A fitted model's guesses (not simulated directly)

an ML model of a dielectric-dependent hybrid + SOC run on PbZr0.5Sn0.5O3/BaZr0.25Ti0.75O3 interface, coherently strained to (001)-oriented KTa0.25Nb0.75O3 (remark: this method failed a lab check) finished: hole barrier from the first layer into the second = 0.67 eV
ML-r2SCAN meta-GGA run on PrHO (space group P4/nmm) finished: electronic permittivity by r2SCAN = 4.73